Properties predicted by machine learning for materials that may not exist (not first-principles results):

Formula	Symmetry	Method	Result
Na3NdAs2S8	C2/c	ML-r²SCAN+rVV10	electron band mass 0.9 m₀
Mg2GeSiP4	I-4	ML-G0W0 with spin-orbit coupling	predicted energy gap 2.4 eV